Estimates for ideal, clean interfaces

We ran ML-r2SCAN+rVV10 on a cubic LaPd3 (111)/orthorhombic TiGe2 (001) junction and found that its ideal work of separation is 2.4 J m-2.

We ran ML-r2SCAN+rVV10 on a hexagonal Zr (0001)/orthorhombic perovskite SrNbO3 (010) junction and found that its ideal work of separation is 2.92 J m-2.

We ran ML-r2SCAN+rVV10 on a face-centered cubic Rh (110)/tetragonal TiAl (001) junction and found that its ideal work of separation is 5.99 J m-2.

When a hexagonal Nb2GaC (0001)/cubic AgCl (110) junction is calculated with ML-r2SCAN+rVV10 (remark: this method failed a lab check: work of separation), the ideal work of separation is 2.7 J m-2.

When a CrB-type TaB (001)/cotunnite-type BaH2 (001) junction is calculated with ML-r2SCAN+rVV10 (remark: this method failed a lab check: work of separation), the ideal work of separation is 1.53 J m-2.

We ran ML-r2SCAN+rVV10 on an orthorhombic PtSi (011)/hexagonal InGaO3 (0001) junction (remark: this method failed a lab check: work of separation) and found that its ideal work of separation is 2.86 J m-2.

When Pm-3m ScPt3(111) on Pm-3m Ti3AlN(100) is calculated with ML-r2SCAN+rVV10, the ideal work of separation is 3.93 J m-2.

When an orthorhombic HfSi2 (010)/cubic V3Sb (111) junction is calculated with ML-r2SCAN+rVV10, the ideal work of separation is 4.03 J m-2.

We ran ML-r2SCAN+rVV10 on Pm-3m PbTiO3(100) on I4/mcm KN3(112) and found that its ideal work of separation is 0.76 J m-2.

We ran ML-r2SCAN+rVV10 on Pm-3m LiTl(110) on Pnna GeAsSe(001) (remark: this method failed a lab check: work of separation) and found that its ideal work of separation is 0.58 J m-2.

We ran ML-r2SCAN+rVV10 on a face-centered cubic Pb (111)/cubic Fe3O4 (100) junction and found that its ideal work of separation is 0.91 J m-2.

We ran ML-r2SCAN+rVV10 on a rhombohedral MoB2 (10-14)/tetragonal Ta2Si (101) junction and found that its ideal work of separation is 4.31 J m-2.

We ran ML-r2SCAN+rVV10 on Ni(001) on B-ended VB2(0001) (aluminium diboride structure) (remark: this method has passed no lab check, and failed one on pairs that react) and found that its ideal work of separation is 5.17 J m-2.

We ran ML-r2SCAN+rVV10 on the Pd (001)–La-terminated La2SiO5 (010) (X1 oxyorthosilicate structure) interface (remark: this method failed a lab check: a work of adhesion's change between two substrates) and found that its ideal work of separation is 1.11 J m-2.

When the Rh (111)–ThO2 (110) (fluorite structure) interface is calculated with ML-r2SCAN+rVV10 (remark: this method failed a lab check: a work of adhesion's change between two substrates), the ideal work of separation is 1.38 J m-2.

We ran ML-r2SCAN+rVV10 on Fm-3m ScSb(100) on P63/mmc Ti2AlC(0001) and found that its ideal work of separation is 2.85 J m-2.

We ran ML-r2SCAN+rVV10 on an orthorhombic PtGe (001)/tetragonal MnIr (110) junction and found that its ideal work of separation is 3.33 J m-2.

When R3m InSe(0001) on P3121 BaZnO2(10-10) is calculated with ML-r2SCAN+rVV10, the ideal work of separation is 0.38 J m-2.

We ran ML-r2SCAN+rVV10 on a tetragonal Hf2Ge (101)/hexagonal MoSe2 (0001) junction (remark: this method failed a lab check: work of separation) and found that its ideal work of separation is 0.75 J m-2.

We ran ML-r2SCAN+rVV10 on an orthorhombic Pt3Ge2 (101)/cubic SrO (100) junction (remark: this method failed a lab check: work of separation) and found that its ideal work of separation is 1.08 J m-2.

We ran ML-r2SCAN+rVV10 on an orthorhombic MoP2 (010)/face-centered cubic Al (111) junction and found that its ideal work of separation is 1.59 J m-2.

We ran ML-r2SCAN+rVV10 on a MgCu2-type YPt2 (100)/orthorhombic SrH2 (100) junction (remark: this method failed a lab check: work of separation) and found that its ideal work of separation is 1.77 J m-2.

When a tetragonal TiSb2 (110)/pyrite-type PdSb2 (100) junction is calculated with ML-r2SCAN+rVV10, the ideal work of separation is 1.42 J m-2.

We ran ML-r2SCAN+rVV10 on a tetragonal Ba2ZrO4 (110)/orthorhombic Si2N2O (100) junction and found that its ideal work of separation is 3.18 J m-2.

We ran ML-r2SCAN+rVV10 on a WC-type ZrTe (10-11)/hexagonal Nb3Te4 (10-10) junction and found that its ideal work of separation is 1.65 J m-2.

When an orthorhombic ZrSi (001)/cubic Sr3SnO (110) junction is calculated with ML-r2SCAN+rVV10, the ideal work of separation is 0.88 J m-2.

When a cubic SrHg (110)/B1 LuN (100) junction is calculated with ML-r2SCAN+rVV10 (remark: this method failed a lab check: work of separation), the ideal work of separation is 0.9 J m-2.

We ran ML-r2SCAN+rVV10 on a hexagonal close-packed Os (10-10)/cubic Mo3Si (110) junction and found that its ideal work of separation is 5.56 J m-2.

We ran ML-r2SCAN+rVV10 on the Rh (001)–VC (001) (rock salt structure) interface (remark: this method has passed no lab check, and failed one on pairs that react) and found that its ideal work of separation is 3.84 J m-2.

We ran ML-r2SCAN+rVV10 on Cmc21 BaZnF4(010) on Pbam Pb3O4(100) and found that its ideal work of separation is 0.46 J m-2.

We ran ML-r2SCAN+rVV10 on a cubic ZrB12 (100)/tetragonal CaMoO4 (001) junction (remark: this method failed a lab check: work of separation) and found that its ideal work of separation is 1.51 J m-2.

When a cubic NbC (100)/cubic Co2MnGa (100) junction is calculated with ML-r2SCAN+rVV10, the ideal work of separation is 3.32 J m-2.